A fitted model's guesses for known or invented materials (not calculations).

ML-r2SCAN gives the (102̄) facet of MoSb₂O₈ (P1̄) an ionization energy of 8.07 eV.